Machine-learning estimates, not calculations

formula  symmetry  case  method  remark  result
monoclinic Ga2O3  -  substitutional Re impurity at the Ga site neighboring Fe in an interstitial position  estimated HSE06 hybrid DFT  shallow levels aren't counted  charge-state transition level (2+/+) under the CBM 1.09 eV
baddeleyite (ZrO2)  -  substitutional P impurity at the O site neighboring a Zr monovacancy  ML-HSE06 hybrid DFT  shallow levels aren't counted  charge-state transition level (−/3−) under the CBM 1.6 eV
cubic Sc2O3  -  substitutional Al impurity at the Sc site neighboring C in an interstitial position  ML-HSE06 hybrid DFT  shallow levels aren't counted  charge-state transition level (2+/+) under the CBM 2.58 eV
hexagonal BN  -  substitutional O impurity at the N site neighboring Be in an interstitial position  surrogate HSE06 hybrid DFT  shallow levels aren't counted  charge-state transition level (3+/+) under the CBM 4.34 eV
monoclinic HfO2  -  antisite Hf on the O sublattice neighboring a substitutional Li impurity at the Hf site  ML-predicted HSE06 hybrid DFT  shallow levels aren't counted  charge-state transition level (2−/3−) under the CBM 0.92 eV
hexagonal GaN  -  substitutional Hf impurity at the Ga site neighboring a substitutional W impurity at the Ga site  surrogate HSE06 hybrid DFT  shallow levels aren't counted  charge-state transition level (4+/3+) under the CBM 2.49 eV
cubic InP  F-43m  substitutional Cd impurity at the In site neighboring a substitutional Mo impurity at the In site  surrogate HSE06 hybrid DFT  shallow levels aren't counted  charge-state transition level (2+/+) under the CBM 0.9 eV
tetragonal rutile SnO2  -  substitutional Ga impurity at the O site neighboring a substitutional Li impurity at the Sn site  ML-HSE06 hybrid DFT  shallow levels aren't counted  charge-state transition level (4+/2+) under the CBM 1.77 eV
3C-SiC  F-43m  substitutional O impurity at the C site neighboring a substitutional S impurity at the Si site  ML-predicted HSE06 hybrid DFT  shallow levels aren't counted  charge-state transition level (2+/+) under the CBM 0.4 eV
w-AlN  -  substitutional Re impurity at the Al site neighboring Ni in an interstitial position  estimated HSE06 hybrid DFT  shallow levels aren't counted  charge-state transition level (2+/+) under the CBM 3.41 eV
zircon-type ZrSiO4  -  substitutional Hf impurity at the Zr site neighboring an O monovacancy  ML-estimated HSE06 hybrid DFT  shallow levels aren't counted  charge-state transition level (−/2−) under the CBM 0.64 eV
C  Fd-3m  Cr on C's site next to interstitial O  estimated HSE06 hybrid DFT  shallow levels aren't counted  charge-state transition level (2+/+) under the CBM 4.44 eV
rutile TiO2  P42/mnm  substitutional As impurity at the O site neighboring a substitutional Li impurity at the Ti site  ML-HSE06 hybrid DFT  shallow levels aren't counted  charge-state transition level (2+/0) under the CBM 1.29 eV
zinc-blende SiGe  F-43m  Al on Ge's site next to F on Si's site, an ordered alloy  ML-HSE06 hybrid DFT  shallow levels aren't counted  charge-state transition level (0/−) under the CBM 0.13 eV
tetragonal SrTiO3  -  substitutional B impurity at the Ti site neighboring a substitutional Ga impurity at the Sr site  ML-predicted HSE06 hybrid DFT  shallow levels aren't counted  charge-state transition level (0/2−) under the CBM 0.18 eV
bixbyite In2O3  Ia-3  substitutional Ca impurity at the In site neighboring a substitutional Ga impurity at the In site  ML-HSE06 hybrid DFT  shallow levels aren't counted  charge-state transition level (0/−) under the CBM 1.7 eV
diamond cubic Si  Fd-3m  interstitial F next to interstitial Na  ML-HSE06 hybrid DFT  shallow levels aren't counted  charge-state transition level (2+/0) under the CBM 0.82 eV
theta-Al2O3  -  substitutional Ba impurity at the Al site neighboring a substitutional Ca impurity at the Al site  surrogate HSE06 hybrid DFT  shallow levels aren't counted  charge-state transition level (−/2−) under the CBM 4.33 eV
beta-Si3N4  P63/m  substitutional B impurity at the Si site neighboring a substitutional Fe impurity at the Si site  estimated HSE06 hybrid DFT  shallow levels aren't counted  charge-state transition level (0/−) under the CBM 4.77 eV
2H-WSe2  -  substitutional B impurity at the W site neighboring a substitutional S impurity at the Se site  ML-estimated HSE06 hybrid DFT  shallow levels aren't counted  charge-state transition level (0/−) under the CBM 1.23 eV
hafnon (HfSiO4)  -  substitutional Na impurity at the Hf site neighboring antisite Si on the Hf sublattice  estimated HSE06 hybrid DFT  shallow levels aren't counted  charge-state transition level (2+/+) under the CBM 7.09 eV
diamond-cubic Ge  -  substitutional Zn neighboring a monovacancy  ML-estimated HSE06 hybrid DFT  shallow levels aren't counted  charge-state transition level (−/2−) under the CBM 0.46 eV
HfZrO4  Pc  substitutional La impurity at the Hf site neighboring a substitutional Mg impurity at the Zr site, an ordered alloy  surrogate HSE06 hybrid DFT  shallow levels aren't counted  charge-state transition level (−/3−) under the CBM 3.94 eV
alpha-quartz SiO2  -  substitutional F impurity at the O site neighboring Na in an interstitial position  ML-estimated HSE06 hybrid DFT  shallow levels aren't counted  charge-state transition level (2+/0) under the CBM 3.99 eV
A-type La2O3  -  substitutional B impurity at the La site neighboring a substitutional Zr impurity at the La site  estimated HSE06 hybrid DFT  shallow levels aren't counted  charge-state transition level (4+/3+) under the CBM 5.2 eV
wurtzite ZnO  P63mc  antisite Zn on the O sublattice neighboring Cr in an interstitial position  estimated HSE06 hybrid DFT  shallow levels aren't counted  charge-state transition level (2+/+) under the CBM 0.8 eV
zinc-blende CdTe  -  substitutional C impurity at the Cd site neighboring Na in an interstitial position  ML-estimated HSE06 hybrid DFT  shallow levels aren't counted  charge-state transition level (+/0) under the CBM 0.03 eV
quartz-type GeO2  -  substitutional Sc impurity at the Ge site neighboring a Ge monovacancy  ML-predicted HSE06 hybrid DFT  shallow levels aren't counted  charge-state transition level (−/2−) under the CBM 1.49 eV
fluorite CaF2  -  substitutional Al impurity at the Ca site neighboring a substitutional In impurity at the Ca site  surrogate HSE06 hybrid DFT  shallow levels aren't counted  charge-state transition level (2+/0) under the CBM 2.37 eV
zinc-blende GaP  -  substitutional Lu impurity at the Ga site neighboring Cu in an interstitial position  estimated HSE06 hybrid DFT  shallow levels aren't counted  charge-state transition level (+/−) under the CBM 0.34 eV